Properties predicted by machine learning for materials that may not exist (not first-principles results):

ML-r2SCAN+rVV10 predicts that the yttrium lutetium manganese telluride Y₄Lu₈Mn₃Te₂₁ (I4/mcm, tetragonal) has a bulk modulus of 43.4 GPa. ML-DFT (r2SCAN) predicts that the rhodium tantalum oxide RhTa₃O₆ (R3̄, rhombohedral) has a bulk modulus of 193 GPa. ML-DFT (r2SCAN) predicts that Sc4Ta2In3N3 (C2/c) has a bulk modulus of 133 GPa. ML-r2SCAN+rVV10 gives C₅H₅NCl₂ (P2₁/m, monoclinic) a bulk modulus of 15.0 GPa. ML-DFT (r2SCAN) predicts that Ba₄Te₂I₃ (P3̄m1, trigonal) has a bulk modulus of 13.6 GPa. ML-DFT (r2SCAN) predicts that Pr₂TiZnSb₂O₂ (P4̄m2, tetragonal) has a bulk modulus of 76 GPa. ML-DFT (r2SCAN) gives the K-Cd-In-Rh compound K₄Cd₃In₂Rh₃ (P4mm, tetragonal) a bulk modulus of 19.6 GPa. ML-DFT (r2SCAN) predicts that the calcium nickel germanide Ca₃Ni₂Ge₄ (C2/m, monoclinic) has a bulk modulus of 71 GPa. ML-r2SCAN+rVV10 predicts that Sc₃Ge₂S (Immm, orthorhombic) has a bulk modulus of 88 GPa. ML-DFT (r2SCAN) predicts that YHf4AlAu2 (Amm2) has a bulk modulus of 116 GPa. ML-DFT (r2SCAN) predicts that Al4Ga4As4C3 (Cmc21) has a bulk modulus of 104 GPa. ML-DFT (r2SCAN) gives CuKGeS₄ (I4̄, tetragonal) a bulk modulus of 22.1 GPa.